Surrogate-model predictions for real and hypothetical materials (not calculations)

According to ML-r²SCAN, the Sn_Te + Te_Sn antisite pair in Te7SnO16 (space group Immm, no. 71) (charge: 0) has a formation energy of a close antisite pair of 1.99 eV.

At the ML-r²SCAN+U level, Tc2O3 (space group Ibca, no. 73) shows a formation energy of -1.40 eV per atom.

According to ML-r²SCAN, non-crystalline Ta0.55Cu0.45 (remark: a learned potential made the glass; the modulus is about 15% above a fully relaxed glass's) has an E of 126 GPa.

At the ML-HSE level, CsGaS2 (space group R-3m) shows a predicted VBM–CBM gap of 3.05 eV.

According to ML-r²SCAN+rVV10, TiN(001) in contact with NbC(110) (remark: this method failed a lab check) has a work of interfacial separation per unit area of 2.70 J/m^2.

At the ML-r²SCAN level, a crystalline AlW/a-HfSiO4 gate stack (remark: a learned potential made the glass) shows an unrelaxed interfacial separation energy per unit area of 1.64 J/m^2.

At the ML-r²SCAN+rVV10 level, SrCd2As3 (space group P21212, no. 18) shows a bulk modulus B0 of 51.7 GPa.

At the ML-r²SCAN+rVV10 with HSE06 band edges level, C2/c BiVO4(010) on Cmc21 Bi2GeO5(100) shows a ΔEv (BiVO4 relative to Bi2GeO5) of 0.40 eV.

According to ML-r²SCAN+rVV10 with HSE06 band edges, Pnma Bi2S3(100) on Cm ScAl3N4(010) [wurtzite (11-20)] has a ΔEv (Bi2S3 relative to ScAl3N4) of 0.40 eV.

According to ML-r²SCAN+rVV10, Ag2ScAlTe4 (space group I-4, no. 82) has an isotropic average of the lattice thermal conductivity tensor at 300 K without isotopic disorder (phonon Boltzmann equation, r2SCAN meta-GGA) of 0.68 W/(m K).

According to ML-r²SCAN, an isolated Mo impurity in face-centered cubic Mg has a solution energy E_sol (elemental solute reference) of 1.54 eV.

At the ML-r²SCAN level, a (010)-oriented surface of C15H12N4 (space group P-1, no. 2) (from the bulk band edges) shows an ionization potential of 5.13 eV.

At the ML-r²SCAN with HSE06 band edges level, Mo2B deposited on 3C-SiC(110) (remark: this method failed a lab check) shows a Schottky barrier height for electrons of 0.52 eV.

According to ML-r²SCAN, Pd3Zn (space group I4/mmm) has an electron-phonon resistivity at 300 K of 18.7 μΩ·cm.

According to ML-r²SCAN+rVV10, rock-salt ThSb has a predicted VBM–CBM gap of 0.00 eV.

At the ML-r²SCAN level, a neutral oxygen monovacancy in HfO2 (space group Pmn21, no. 31) (O-rich chemical potentials) shows a formation energy of 6.67 eV.

According to ML-r²SCAN+rVV10 with HSE06 band edges, the ZrSiS–monolayer ZrS2 interface (remark: this method failed a lab check) has a Schottky barrier height for electrons of 0.28 eV.

At the ML-r²SCAN with hybrid band edges level, a-Hf0.9B0.1O1.95 in contact with 4H-SiC (remark: a learned potential made the glass; this method failed a lab check) shows a conduction-band offset ΔEc (barrier for electrons) of 1.00 eV.

According to an ML model of a dielectric-dependent hybrid + SOC, SrZrxTi1−xO3 (x = 0.25)/PbTixGe1−xO3 (x = 0.75) on LaAlO3(001) (remark: this method failed a lab check) has a ΔEv (SrZr0.25Ti0.75O3 relative to PbTi0.75Ge0.25O3) of -1.39 eV.

According to ML-HSE, F on Se's site in Sn3GeSe4 (space group Pm) (remark: further charges may be stable) has a (+1/0) defect level above the top of the valence band of 0.98 eV.

At the ML-DD-RSH-CAM level, a magnesium-on-yttrium substitution in RbYS2 (space group R-3m, no. 166) (remark: further charges may be stable) shows a (0/−1) defect level above the top of the valence band of 1.05 eV.

At the ML-r²SCAN level, Mn5GeC2 (space group I4/mcm) shows a predicted VBM–CBM gap of 0.00 eV.

At the ML-r²SCAN level, TiRhSi (space group P-62m, no. 189) shows a bulk modulus B0 of 206 GPa.

According to ML-r²SCAN with HSE06 band edges, ZrMo2 deposited on Ge(110) (remark: this method failed a lab check) has a Schottky barrier height for electrons of 0.50 eV.

According to ML-r²SCAN+rVV10, MgFAsO3·F2O (space group P21/c, no. 14) has a shear modulus G of 39.1 GPa.

According to ML-r²SCAN, CsKLaYP4S12 (space group P21/c, no. 14) has a formation energy of -1.19 eV per atom.

At the ML model of a learned potential level, amorphous Si53In28Sc19 oxide shows a mass density ρm of 3.28 g cm⁻³.

At the ML-r²SCAN level, the (101) surface of MoS2O7 (space group I-4m2) shows a surface formation energy of 0.21 J/m^2.

At the ML-r²SCAN level, a (001)-oriented surface of NaLiBeCl4 (space group I-4, no. 82) shows a surface formation energy of 0.21 J/m^2.

According to ML-r²SCAN, Ni2Si deposited on GaN(10-10) has an interfacial energy γ of 1.81 J/m^2.

At the ML-r²SCAN level, a Cu3Co/a-HfO2 gate stack (remark: a learned potential made the glass) shows an unrelaxed interfacial separation energy per unit area of 1.37 J/m^2.

At the ML-r²SCAN+rVV10 level, Cs3La2Sc7S12 (space group C2/m, no. 12) shows a bulk modulus B0 of 62 GPa.